These calculated values have been blurred a little, so none is exact.

For the complex formed by sulfur substituting for oxygen and tantalum substituting for hafnium (SO–TaHf) in baddeleyite-type hafnium oxide (remark: a level of S_O–Ta_Hf may be missing), the approximate PBE0 association energy (energy cost of separating the pair) for S_O^{0} + Ta_Hf^{+1} -> (S_O-Ta_Hf)^{+1} is about 0.04 eV.
The impurity segregation energy (interface minus bulk In0.5Al0.5P) that approximate r²SCAN assigns to substitutional Se on the P site at the In0.5Al0.5P/In0.5Ga0.5P(001) interface (at a coverage of 0.78 × 10¹⁴ atoms cm⁻²) is about -0.03 eV.
Approximate HSE06 site energy when replacing a host atom in the third silicon atomic layer, with the main interface site taken as zero for C in place of Ge or Si at the interface of Ge on Si(001) (1.69×10¹⁴ per cm²): about 0.00 eV.
For a substitutional Mg impurity (Ge or Si site) at the Ge-on-Si(110) interface (at a coverage of 1.59 × 10¹⁴ atoms cm⁻²), the approximate r²SCAN energy change on moving the impurity from the main interface site to a substitutional site in the first silicon atomic layer is about 0.66 eV.
With approximate HSE06, the metastable ε(−1/−2) − Ev for Ga on Si's site next to interstitial F in 4H-SiC (P63mc) is 0.94 eV.
For Sn_i migration in YOF (yttrium oxyfluoride) (R-3m, no. 166, rhombohedral, 4+ charge state) (remark: The r2SCAN search in the smaller supercell gave a path whose top lies 0.7 eV above this path's highest saddle in that same cell; In r2SCAN a form with the displaced host atom further from the guest, or the host further rearranged, lies up to 0.1 eV below the lowest compact form; In r2SCAN the search met a form with two or more host atoms on other elements' sites, 3.7 eV under the path's top; The r2SCAN search in 96 sites also met a path whose top is at only about 2.3 eV; The lowest form's or the saddle's largest moves, in the smaller cell and then in HSE06, add up to over 0.8 Å, so HSE06's value is less sure), we find the approximate r²SCAN Em in the (0 0 1) plane to be 3.36 eV.
With the approximate r²SCAN+rVV10 with HSE06 band edges functional, the n-type Schottky barrier for CuAu(101)/SiO2(101) (α-cristobalite type) works out to 3.9 eV.
